{"formula": "Ga0.5Al0.5As/Al0.6875Ga0.3125As0.875P0.125 interface grown on GaAs(001)", "xc": "ML-HSE06 + SOC", "remark": "this method failed a lab check", "valence band discontinuity ΔE_v (positive if higher in Al0.5Ga0.5As) [eV]": 0.16}
{"formula": "In0.5625Ga0.4375As/In0.8125Al0.1875As0.9375P0.0625 on InP(001)", "xc": "ML-HSE06 + SOC", "remark": "this method failed a lab check", "valence band discontinuity ΔE_v (positive if higher in In0.5625Ga0.4375As) [eV]": 0.05}